Machine-learning estimates, not calculations

4H-carborundum, Ta–F defect pair (Ta$_\text{Si}$–F$_\text{i}$); ML-predicted HSE (remark: shallow levels aren't counted); acceptor level (−/0) above E$_v$ 2.71 eV
diamond (carbon), Te–vacancy defect pair (Te$_\text{C}$–Vac$_\text{C}$); ML-HSE (remark: shallow levels aren't counted); double acceptor level (2−/−) above E$_v$ 4.71 eV
wurtzite beryllia (No. 186), Sr–Fe defect pair (Sr$_\text{Be}$–Fe$_\text{i}$); ML-estimated HSE; pair binding energy ((Sr$_\text{Be}$–Fe$_\text{i}$)$^{2+}$ from Sr$_\text{Be}^{0}$ + Fe$_\text{i}^{2+}$, energy cost of separating the pair) 0.46 eV
bixbyite indium sesquioxide (No. 206), Y–Zn defect pair (Y$_\text{In}$–Zn$_\text{In}$); ML-estimated HSE (remark: shallow levels aren't counted); donor level (0/+) above E$_v$ 0.59 eV
WC-type tantalum mononitride (No. 187), diffusion of the Li$_\text{Ta}$-Vac$_\text{Ta}$ complex; ML-predicted r²SCAN; migration barrier 2.9 eV
2H-tungsten disulphide, Ga–N defect pair (Ga$_\text{W}$–N$_\text{i}$); ML-HSE; pair binding energy ((Ga$_\text{W}$–N$_\text{i}$)$^{-}$ from Ga$_\text{W}^{-}$ + N$_\text{i}^{0}$, energy cost of separating the pair) 1.17 eV
monoclinic zirconium oxide (No. 14), As–Ca defect pair (As$_\text{O}$–Ca$_\text{Zr}$); ML-predicted HSE; pair binding energy ((As$_\text{O}$–Ca$_\text{Zr}$)$^{0}$ from As$_\text{O}^{2+}$ + Ca$_\text{Zr}^{2-}$, energy cost of separating the pair) 1.46 eV
hexagonal lanthanum(III) oxide (No. 164), vacancy–Mn defect pair (Vac$_\text{O}$–Mn$_\text{i}$); surrogate HSE (remark: shallow levels aren't counted); acceptor level (−/0) above E$_v$ 4.46 eV
rhombohedral perovskite lanthanum aluminum oxide, Na–Cr defect pair (Na$_\text{La}$–Cr$_\text{i}$); estimated HSE (remark: shallow levels aren't counted); double acceptor level (2−/−) above E$_v$ 4.63 eV
sapphire (aluminium oxide), La–Si defect pair (La$_\text{Al}$–Si$_\text{O}$); surrogate HSE; pair binding energy (Fermi energy at the valence band edge, energy cost of separating the pair) 1.01 eV
polar orthorhombic hafnium dioxide (No. 29), Sc–Ni defect pair (Sc$_\text{Hf}$–Ni$_\text{i}$); estimated HSE; pair binding energy (neutral pair from neutral constituents, energy cost of separating the pair) 3.08 eV
gallium(III) nitride, Ca–Ni defect pair (Ca$_\text{Ga}$–Ni$_\text{i}$); surrogate HSE (remark: shallow levels aren't counted); acceptor level (−/0) above E$_v$ 2.45 eV
elemental silicon, Ag–Cl defect pair (Ag$_\text{Si}$–Cl$_\text{Si}$); ML-estimated HSE (remark: shallow levels aren't counted); acceptor level (−/0) above E$_v$ 1.12 eV
GaAs (F-43m), C migration by the vacancy mechanism, zinc-blende, on As's site, paired with a vacancy of As, charge -1; ML-predicted r²SCAN; migration barrier 2.29 eV
gallium(III) phosphide, diffusion of the O$_\text{P}$-Vac$_\text{P}$ complex, doubly negative; ML-HSE; migration barrier 2.8 eV
magnesia, C–Ti defect pair (C$_\text{O}$–Ti$_\text{Mg}$); estimated HSE; pair binding energy ((C$_\text{O}$–Ti$_\text{Mg}$)$^{-}$ from C$_\text{O}^{2-}$ + Ti$_\text{Mg}^{+}$, energy cost of separating the pair) 2.22 eV
β-gallia (No. 12), Pd$_\text{i}$ diffusion, singly positive; ML-predicted HSE; migration barrier 0.26 eV
hafnium zirconate (No. 7), Ta–Ti defect pair (Ta$_\text{Zr}$–Ti$_\text{Hf}$), an ordered alloy; surrogate HSE (remark: shallow levels aren't counted); triple acceptor level (3−/2−) below E$_c$ 0.2 eV
hcp cobalt metal (No. 194), diffusion of the O$_\text{Co}$-Vac$_\text{Co}$ complex; ML-predicted r²SCAN; migration barrier 0.81 eV
rutile GeO2 (P42/mnm), W on Ge's site next to a vacancy of O; estimated HSE; pair binding energy (Fermi energy at the valence band edge, energy cost of separating the pair) -1.47 eV
rutile stannic oxide, C–N defect pair (C$_\text{O}$–N$_\text{O}$); ML-estimated HSE; pair binding energy ((C$_\text{O}$–N$_\text{O}$)$^{5+}$ from C$_\text{O}^{5+}$ + N$_\text{O}^{0}$, energy cost of separating the pair) 3.01 eV
zinc(II) oxide, Mg–Ti defect pair (Mg$_\text{Zn}$–Ti$_\text{Zn}$); surrogate HSE; pair binding energy (Fermi energy at mid-gap, energy cost of separating the pair) 0.03 eV
alpha-calcium difluoride, O–S defect pair (O$_\text{F}$–S$_\text{F}$); surrogate HSE; pair binding energy ((O$_\text{F}$–S$_\text{F}$)$^{2-}$ from O$_\text{F}^{-}$ + S$_\text{F}^{-}$, energy cost of separating the pair) -0.05 eV
zircon-type hafnium orthosilicate (No. 141), S$_\text{i}$ diffusion, net charge 0; estimated r²SCAN; migration barrier 0.59 eV